Estimates for ideal, clean interfaces

Crystal & Theory & Remark & Work of separation [J/m²] \\
\hline
film of Sb2Se3(101) on tetragonal BaTiO3(110) & ML-r2SCAN+rVV10 & - & 0.54 \\
Fm-3m Pt(100) on I4/mmm VNi3(001) & ML-r2SCAN+rVV10 & - & 5.88 \\
ε-TaN-type TaN(10−11)/Ag(001) interface & ML-r2SCAN+rVV10 & this method has passed no lab check, and failed one on pairs that react & 2.02 \\
film of Pd(100) on TaAs(101) & ML-r2SCAN+rVV10 & - & 3.87 \\
film of YCu5(10-10) on Zn2V2O7(021) & ML-r2SCAN+rVV10 & this method failed a lab check: work of separation & 2.35 \\
film of Nb5Te4(100) on CaWO4(112) & ML-r2SCAN+rVV10 & this method failed a lab check: work of separation & 0.37 \\
film of K2O(111) on Y2Si2O7(110) & ML-r2SCAN+rVV10 & - & 0.76 \\
Fm-3m PtIn2(111) on Fd-3m LiZn(111) & ML-r2SCAN+rVV10 & - & 2.02 \\
film of CoSi(100) on PbBr2(100) & ML-r2SCAN+rVV10 & this method failed a lab check: work of separation & 0.78 \\
film of WB(001) on ZrGeO4(001) & ML-r2SCAN+rVV10 & this method failed a lab check: work of separation & 1.18 \\
P6222 NbGe2(10-10) on F-43m BeSe(100) & ML-r2SCAN+rVV10 & this method failed a lab check: work of separation & 1.49 \\
film of TaAs(103) on YbSi2(10-11) & ML-r2SCAN+rVV10 & - & 1.49 \\